According to ML-r2SCAN+U, NiFe5(AsO4)6 in P1 has an energy separation to the next valence band of the same spin of 0.10 eV.
At the ML-r2SCAN+rVV10 level, Pnma Ni2Ge(001) on P4/nmm ThOSe(001), fit 2 shows an interface dipole potential step ΔV of -0.2 eV.
At the ML-r2SCAN+rVV10 level, cubic HfN(100) on top of orthorhombic Ca2SiO4(100) shows an interface dipole potential step ΔV of 2.1 eV.
According to ML-r2SCAN, RuBi2 in #58 has a phonon free energy at 600 K of -207 meV/atom.